Estimates, from a fitted model

For each compound: ML-estimated band gap [eV]; ML-estimated enthalpy of formation [eV/atom]; ML-estimated Vickers hardness [gigapascals]
LiMoS1.8Se0.2 = 1.03, -1.09, 3.87
CsCe₂AgSe₄ = 1.65, -1.74, 1.65
Sr₃Bi₂Fe₂Ge₃O₁₅ = 2.38, -2.14, 5.6
Gd₀.₂₅La₀.₇₅CoO₃ = 0.97, -2.59, 10.0
Sr6SeS5 = 4.02, -2.44, 2.23
GdMn₀.₉₄Cr₀.₀₆O₃ = 1.28, -2.98, 11.9
Ga₂Hg₀.₅₄Se₄Zn₀.₄₆ = 2.05, -0.69, 2.54
Li₄ZnP₂ [R3̄m] = 1.85, -0.71, 3.60
TiPtS₃ = 0.72, -0.99, 2.42
CrNbO₃ = 0.70, -2.52, 11.7
Sr₃Gd₂P₄S₁₆ [Pbcn] = 3.27, -1.35, 2.40
CsCa₀.₉₈Tm₀.₀₂Cl₀.₃Br₂.₇ = 6.62, -2.36, 0.446
Pd0.01Cd0.99Se = 1.73, -0.72, 0.82
AgH₂IO₅ = 2.73, -0.49, 1.66
Na₀.₀₅K₀.₉₅F = 10.36, -2.95, 0.328
Li₃GaP₂O₈ = 6.85, -2.61, 5.4
NaYGe₀.₈₅Sn₀.₁₅S₄ = 2.90, -1.39, 2.53
Tl₀.₉₅Ag₀.₀₅LuSe₂ = 1.43, -1.43, 1.60
Cd₃BAs₃ = 0.97, -0.04, 2.90
Tl4SeO2Cl4 = 2.84, -0.90, 0.53
Na₂CdSiS₄ = 3.31, -1.10, 1.67
Rb₂BaS₂ = 3.60, -1.69, 0.70
Ba2AlInTe5 = 1.50, -1.21, 1.72
Zn₆SnS₈ = 2.65, -0.88, 2.81
As₁.₂₅P₀.₇₅S₃ = 2.69, -0.23, 0.58
Pb₀.₄Eu₀.₆Se = 1.20, -1.61, 1.42
CsPbI₁.₅₂Cl₁.₄₈ = 2.17, -1.36, 0.490
Li₆MgSn₃Hg₃Se₁₃ = 1.53, -0.79, 1.37
K₁.₂₅Rb₀.₇₅PdC₂ = 2.68, -0.05, 2.41
SrCdGeSe4 = 2.45, -1.02, 2.17
NaCa₂Nb₃S₁₀ = 1.60, -1.39, 2.62
CsBiS₆ = 1.70, -0.46, 1.19